## Sr2RuIO6 (P21/c)
ML-r2SCAN+rVV10 results
predicted band gap volume deformation potential: 0.93 eV